# Surrogate-model predictions for possibly hypothetical materials (not simulated directly)

With ML-r²SCAN and r²SCAN+rVV10, we obtain for orthorhombic Sr2LaTiInS7 [Pbam] a static dielectric constant of 32.

Calculations on schafarzikite-type MgSb2O4 with ML-r²SCAN+U and HSE06 yield a static dielectric constant of 9.

Calculations on Li2NiRh2O5 [C2/c] with ML-r²SCAN yield a static dielectric constant of 16.

With ML-r²SCAN and r²SCAN+rVV10, we obtain for monoclinic Na2In2TeS6 [C2/m] a static dielectric constant of 22.

With ML-HSE, we obtain for Cs4Hf3O7(O2) [P-1] a static dielectric constant of 11.

With ML-r²SCAN and r²SCAN+rVV10, we obtain for HgCd2S3 [Cmc21] a static dielectric constant of 11.

Calculations on orthorhombic Na2SnSeS2 [Cmc21] with ML-r²SCAN+rVV10 yield a static dielectric constant of 7.

With ML-r²SCAN, we obtain for hexagonal MgTa2O5 [P63/mcm] a static dielectric constant of 20.

With ML-r²SCAN and HSE06, we obtain for tetragonal MgHgZn2O4 [I-42m] a static dielectric constant of 11.

Calculations on CuBeGaSe3 [C2221] with ML-r²SCAN and r²SCAN+rVV10 yield a static dielectric constant of 10.

With ML-r²SCAN+U and HSE06, we obtain for Ba3Sc2O8 [C2] a static dielectric constant of 18.

With ML-r²SCAN+U and HSE06, we obtain for rhombohedral Ba2La2CoTe2O12 [R-3] a static dielectric constant of 17.

With ML-r²SCAN+U and HSE06, we obtain for orthorhombic HgNi3O4 [Cmmm] a static dielectric constant of 16.

Calculations on double perovskite Sr2NdSbO6 with ML-r²SCAN yield a static dielectric constant of 18.

With ML-r²SCANh, we obtain for RbNaTiO3 [C2/c] a static dielectric constant of 10.

Calculations on orthorhombic CaZnS2 [Cmc21] with ML-r²SCAN yield a static dielectric constant of 12.

With ML-r²SCAN and r²SCAN+rVV10, we obtain for triclinic CaLaPS [P1] a static dielectric constant of 19.

Calculations on cubic RaSm2O4 [Fd-3m] with ML-r²SCAN yield a static dielectric constant of 16.

Calculations on rhombohedral AlSi2AsTe6 [R3] with ML-r²SCANh yield a static dielectric constant of 20.

With ML-PBE0, we obtain for tetragonal SrO2 [I4/mmm] a static dielectric constant of 12.

Calculations on monoclinic Cs2UO2Br4 [C2/m] with ML-r²SCAN and r²SCAN+rVV10 yield a static dielectric constant of 6.0.

With ML-r²SCAN, we obtain for SrCa3Si2 [Pmc21] a static dielectric constant of 26.

Calculations on tetragonal Cs4Rb8V5Cu3O20 [I4mm] with ML-r²SCAN yield a static dielectric constant of 8.

Calculations on rhombohedral SrLa2Si2O8 [R-3m] with ML-r²SCAN yield a static dielectric constant of 23.